Machine-learning estimates, not calculations

Formula & Method & Remark & Result \\
\hline
film of cubic TiRu(111) on orthorhombic NiB(110) & surrogate r²SCAN+rVV10 & - & work per unit area to separate the interface into two free surfaces 4.82 J/m^2 \\
cubic TiRu (100)/cubic Rb2PtCl6 (100) junction & surrogate r²SCAN+rVV10 & this method failed a lab check: work of separation & work per unit area to separate the interface into two free surfaces 0.97 J/m^2 \\
film of rhombohedral Bi$_{2}$Se$_{3}$(0001) on tetragonal Sr$_{3}$SiO$_{5}$(101) & surrogate r²SCAN+rVV10 & - & work per unit area to separate the interface into two free surfaces 0.58 J/m^2 \\
film of cubic ZrN(100) on tetragonal Pr$_{2}$O$_{2}$Te(101) & surrogate r²SCAN+rVV10 & this method failed a lab check: work of separation & work per unit area to separate the interface into two free surfaces 0.86 J/m^2 \\
interface between Re(0001) and anatase-type TiO$_{2}$(101) & surrogate r²SCAN+rVV10 & this method failed a lab check: a work of adhesion's change between two substrates & reversible work per unit area to separate the interface into two free surfaces 1.29 J/m^2 \\
film of tetragonal Ta$_{3}$B$_{2}$(111) on tetragonal IrO$_{2}$(101) & surrogate r²SCAN+rVV10 & - & work per unit area to separate the interface into two free surfaces 5.29 J/m^2 \\
film of hexagonal WB$_{2}$(0001) on orthorhombic Sb$_{2}$S$_{3}$(100) & surrogate r²SCAN+rVV10 & this method failed a lab check: work of separation & work per unit area to separate the interface into two free surfaces 2.76 J/m^2 \\
interface between K(110) and Al-ended Nb$_{2}$AlC(0001) & surrogate r²SCAN+rVV10 & this method has passed no lab check, and failed one on pairs that react & reversible work per unit area to separate the interface into two free surfaces 0.93 J/m^2 \\
film of cubic Pd(100) on orthorhombic PtF$_{4}$(100) & surrogate r²SCAN+rVV10 & this method failed a lab check: work of separation & work per unit area to separate the interface into two free surfaces 1.42 J/m^2 \\
film of tetragonal Nb$_{4}$N$_{5}$(001) on tetragonal Nb$_{3}$Si$_{2}$(100) & surrogate r²SCAN+rVV10 & - & work per unit area to separate the interface into two free surfaces 3.48 J/m^2 \\
film of orthorhombic CaTi$_{2}$O$_{4}$(001) on hexagonal NbGe$_{2}$(0001) & surrogate r²SCAN+rVV10 & - & work per unit area to separate the interface into two free surfaces 1.88 J/m^2 \\
I41md TaAs(001) on I-42d ZnSnSb2(100) & surrogate r²SCAN+rVV10 & this method failed a lab check: work of separation & work per unit area to separate the interface into two free surfaces 1.99 J/m^2 \\
film of cubic ScSb(100) on cubic ThN(100) & surrogate r²SCAN+rVV10 & - & work per unit area to separate the interface into two free surfaces 1.49 J/m^2 \\
Pm-3m FeRh(110) on Fd-3m LaRh2(110) & surrogate r²SCAN+rVV10 & - & work per unit area to separate the interface into two free surfaces 3.62 J/m^2 \\
film of cubic CsBr(110) on monoclinic Te$_{2}$O$_{5}$(001) & surrogate r²SCAN+rVV10 & - & work per unit area to separate the interface into two free surfaces 0.39 J/m^2 \\
Fd-3m ZnGa2O4(100) on I4/mmm Ba2ZnN2(001) & surrogate r²SCAN+rVV10 & - & work per unit area to separate the interface into two free surfaces 1.89 J/m^2 \\
film of tetragonal CoSn$_{2}$(100) on cubic SrF$_{2}$(111) & surrogate r²SCAN+rVV10 & this method failed a lab check: work of separation & work per unit area to separate the interface into two free surfaces 0.26 J/m^2 \\
film of trigonal MgBr$_{2}$(0001) on rhombohedral NaScO$_{2}$(10-14) & surrogate r²SCAN+rVV10 & - & work per unit area to separate the interface into two free surfaces 0.23 J/m^2 \\
film of cubic LaCd(100) on cubic Si(111) & surrogate r²SCAN+rVV10 & this method failed a lab check: work of separation & work per unit area to separate the interface into two free surfaces 3.12 J/m^2 \\
film of orthorhombic Sr$_{2}$Si(100) on orthorhombic AlInN$_{2}$(010) [wurtzite (10-10)] & surrogate r²SCAN+rVV10 & - & work per unit area to separate the interface into two free surfaces 1.75 J/m^2 \\
film of cubic LaMg(110) on orthorhombic CaZrO$_{3}$(010) & surrogate r²SCAN+rVV10 & this method failed a lab check: work of separation & work per unit area to separate the interface into two free surfaces 1.4 J/m^2 \\
film of orthorhombic YScO$_{3}$(100) on trigonal Si$_{3}$N$_{4}$(10-10) & surrogate r²SCAN+rVV10 & - & work per unit area to separate the interface into two free surfaces 3.11 J/m^2 \\
film of cubic Au(111) on tetragonal Ti$_{3}$Ge(110) & surrogate r²SCAN+rVV10 & - & work per unit area to separate the interface into two free surfaces 3.14 J/m^2 \\
film of monoclinic Ti$_{8}$Se$_{3}$(001) on monoclinic Cu$_{2}$GeSe$_{3}$(010) & surrogate r²SCAN+rVV10 & this method failed a lab check: work of separation & work per unit area to separate the interface into two free surfaces 2.4 J/m^2 \\
film of tetragonal NbIr(101) on hexagonal BaAgSb(0001) & surrogate r²SCAN+rVV10 & this method failed a lab check: work of separation & work per unit area to separate the interface into two free surfaces 0.79 J/m^2 \\
Be(0001) on OsO2(110) (rutile structure) & surrogate r²SCAN+rVV10 & this method has passed no lab check, and failed one on pairs that react & reversible work per unit area to separate the interface into two free surfaces 3.16 J/m^2 \\
film of cubic ZrRu(110) on cubic BAs(110) & surrogate r²SCAN+rVV10 & this method failed a lab check: work of separation & work per unit area to separate the interface into two free surfaces 3.55 J/m^2 \\
Pnma TiB(001) on Pm-3m LaMg(110) & surrogate r²SCAN+rVV10 & - & work per unit area to separate the interface into two free surfaces 2.68 J/m^2 \\
Pm-3m MgAu(110) on Pm-3m YAg(111) & surrogate r²SCAN+rVV10 & - & work per unit area to separate the interface into two free surfaces 2.09 J/m^2 \\
film of cubic Cu$_{2}$O(111) on orthorhombic InVO$_{4}$(010) & surrogate r²SCAN+rVV10 & - & work per unit area to separate the interface into two free surfaces 1.16 J/m^2 \\
Cmmm Nb5B6(010) on Fm-3m TaC(100) & surrogate r²SCAN+rVV10 & - & work per unit area to separate the interface into two free surfaces 5.47 J/m^2 \\
film of hexagonal CdSe(0001)A on hexagonal MoSe$_{2}$(0001) & surrogate r²SCAN+rVV10 & - & work per unit area to separate the interface into two free surfaces 0.26 J/m^2 \\